Within ML-r²SCAN+rVV10, MgCdHg2Se4 (I-42m) is found to have a directionally averaged lattice thermal conductivity κl at 300 K for a monoisotopic composition (Peierls–Boltzmann equation, r2SCAN) of 0.63 W/(m·K).

Na2InAlSn4 (Cc) (temperature: 300) was studied in ML-r²SCAN, where its directionally averaged lattice thermal conductivity κl at 300 K for a monoisotopic composition (Peierls–Boltzmann equation, r2SCAN) equals 0.82 W/(m·K).

Within ML-r²SCAN+rVV10, Ba3Bi2Te2S4 (R-3m) (at T = 300 K) is found to have a κL (isotopically pure) of 1.78 W/(m·K).

BaZnOTe (R3m) (at T = 300 K) was studied in ML-r²SCAN, where its κL (isotopically pure) equals 4.7 W/(m·K).